Machine-learning estimates for known or invented materials

Task: estimate the ML-DFT (r2SCAN) result for KSnVO$_5$ (101) [C2/c, #15] (from the bulk band edges).
Answer: E$_{vac}$ − E$_{VBM}$ 6.95 eV

Q: What does ML-r2SCAN+rVV10 give for the (10-12) surface of Ba5Sn3 [P63/mcm]?
A: The WF is 2.66 eV.

Q: What does ML-DFT (r2SCAN) give for a CaZr/amorphous Al$_2$O$_3$ stack, with 7 interfacial O atoms per nm² (remark: a learned potential made the glass; this method failed a lab check)?
A: The effective metal work function is 3.17 eV.

Task: estimate the ML-r2SCAN with HSE06 band edges result for Mn on Si's site in AgCuHgSiSe4 [I-4] (in the growth that favours it most) (remark: further charges may be stable).
Answer: defect formation enthalpy with the Fermi energy at midgap 0.86 eV

Task: estimate the ML-r2SCAN+rVV10 with HSE06 band edges result for single-layer MoTe$_2$ supported on TaS$_2$ (remark: this method failed a lab check).
Answer: electron Schottky barrier 1.43 eV

Q: What does ML-DFT (r2SCAN) give for MnOsAl$_4$ (113) [P4/mmm, #123]?
A: The WF is 4.36 eV.

Task: estimate the ML model of a learned potential result for amorphous As94Ta6 oxide.
Answer: density ρ 3.81 g/cm3

Task: estimate the ML-r2SCAN+rVV10 result for BaMgSn2Se6 [P212121].
Answer: hole effective mass m$_h$* 1.82 m_e

Task: estimate the ML-DFT (r2SCAN) result for Y3P3Ru4Pt2C3 [I4mm].
Answer: room-temperature resistivity 41.2 micro-ohm cm

Task: estimate the ML-DFT (r2SCAN) result for TiAl2 on GaSb(110).
Answer: interfacial energy γ 1.10 J/m^2

Q: What does ML-r2SCAN+U give for Ba6U3Ge6Mo4W3O36 [P1]?
A: The hole effective mass m$_h$* is 11.4 m_e.

Q: What does ML-r2SCAN+rVV10 give for bilayer ZrSeTe (remark: this method failed a lab check)?
A: The ideal work of separation is 0.300 J/m^2.

Task: estimate the ML-HSE06 + spin-orbit coupling result for In0.125Al0.875P/In0.1875Al0.0625Ga0.75As on GaAs(001) (remark: this method failed a lab check).
Answer: CBO (In$_{0.1875}$Al$_{0.0625}$Ga$_{0.75}$As − In$_{0.125}$Al$_{0.875}$P) 0.07 eV

Task: estimate the ML-DFT (r2SCAN) result for GaSiP [P3m1].
Answer: bulk elastic modulus 89 GPa

Q: What does ML-DFT (r2SCAN) give for (Mg,V)O$_x$-inserted amorphous SiO$_2$/HfO$_2$ (inserted cations: 50% Mg, 50% V) (remark: a learned potential made the glass; this method failed a lab check; the HfO2 is largely crystalline)?
A: The gate threshold voltage shift is -0.202 V.

Q: What does ML-DD-r2SCANH with spin-orbit coupling give for Be$_4$Zn$_2$P$_3$N$_3$O$_9$ [P$\bar{1}$, #2]?
A: The predicted band gap is 7.72 eV.

Task: estimate the ML-r2SCAN+rVV10 result for the neutral point defect $\mathrm{V_{Te}}$ in ordered Sn$_{1.5}$Ge$_{1.5}$Te$_2$As$_6$ [P$\bar{3}$m1, #164] (Te-rich growth conditions).
Answer: formation energy 1.26 eV

Task: estimate the ML-DFT (r2SCAN) result for Sr$_{10}$In$_2$Si$_2$PdAu$_2$ (001) [C2/m, #12].
Answer: WF 2.74 eV

Q: What does ML-r2SCAN+rVV10 give for C14H8Br2N2O [P-1]?
A: The hole effective mass m$_h$* is 5.9 m_e.

Task: estimate the ML-DFT (r2SCAN) result for the Ta$_2$Ni/Si(001) interface.
Answer: interfacial energy γ 0.17 J/m^2

Task: estimate the ML-DFT (r2SCAN) result for Nd$_2$Sc$_2$Cu (01$\bar{1}$5) [R$\bar{3}$m, #166].
Answer: WF 3.23 eV

Task: estimate the ML-r2SCAN with HSE06 band edges result for the point defect $\mathrm{Li_{Zn}}$ in Zn$_2$Ga$_2$O$_5$ [P$\bar{1}$, #2] (remark: further charges may be stable).
Answer: acceptor ionization energy (0/−) 1.04 eV

Task: estimate the ML model of the study of a defect (r2SCAN+rVV10, against HSE06's band edges, with one trapped carrier's self-interaction removed) result for Ni on Mg's site in Mg2TeSe [P-4m2] (remark: further charges may be stable).
Answer: defect formation enthalpy at mid-gap E$_F$ under the growth conditions most favourable to the defect 0.96 eV

Task: estimate the ML-DFT (r2SCAN) result for Zn$_{16}$Cu$_6$Ag$_8$MoPd$_2$ (012) [Imm2, #44].
Answer: WF 4.43 eV